These notes report only estimates from a machine-learned model of what the named methods would give, not calculations or measurements. Some random noise has been added.

Surrogate r2SCAN puts the segregation energy per dopant atom for the a-Nb₂O₅/Si(100) interface with a single manganese interstitial (remark: an idealized interface; a learned potential made the glass) at about -0.8 eV.
Checked the surrogate HSE06 vacancy-dopant cluster binding energy (amount by which the neutral cluster lies below all its isolated neutral parts) for a dopant-vacancy complex of composition ZnGa3V in diamond-cubic germanium (Fd-3m) and got 2.4 eV.
Surrogate HSE06 binding energy (positive means attraction) for neutral defects for a Mg–W defect pair (Mg_Zn–W_Zn) in ZnTe: 0.73 eV.
In surrogate HSE06, the binding energy (positive = bound) for neutral pair from neutral constituents associated with Ga on Ce's site next to P on O's site in ceria (CeO2) (Fm-3m) is 4.1 eV.
For reference, the surrogate r²SCAN+rVV10 work of separation for Pd(111) on baddeleyite-type HfO₂(111) with nitrogen at 0.40 monolayer coverage where the two meet (remark: this method failed a lab check: a work of adhesion's change between two substrates) is 0.89 J/m^2.
Applied to ε-TaN-type TaN(11-20) coated with CoAl(110), with hydrogen at an areal density of 7.7 nm^-2 at the boundary (remark: not checked against measurements), surrogate r2SCAN gives the interfacial work of separation as about 0.8 J/m^2.
Estimated interface segregation energy (lowest-energy interface site minus semiconductor bulk site) for Gd₃Si₅ on SiGe(110) with the niobium interstitial at the interface (remark: an idealized interface) (surrogate r2SCAN): about -2.2 eV.
Surrogate HSE06 puts the Eb for neutral defects (positive means attraction) for the Cd–Cr complex (Cd_Ge–Cr_Ge) in zinc-blende Si₀.₅Ge₀.₅ (long-range-ordered alloy) at 0.75 eV.
Within the surrogate r²SCAN+rVV10 approximation, the work of adhesion (energy per area to part the interface into relaxed surfaces, leaving the impurity where the energy is lower) for the Ir(111)/ZnGa₂O₄(001) interface after the addition of chlorine impurities at 2.9e14 cm⁻² (remark: this method failed a lab check: a work of adhesion's change between two substrates) takes the value 0.3 J/m^2.
We report the surrogate HSE06 sequential binding energy (energy with which the preformed neutral cluster holds one further neutral interstitial) for the sodium interstitial held at a monovacancy with one Mg substituted in its first shell in Ge as 1.6 eV.
Here the binding energy (positive if they attract) (between neutral defects) for Sn on Ga's site next to interstitial Al in zinc-blende GaP (F-43m) is given by surrogate HSE06 as about 0.1 eV.
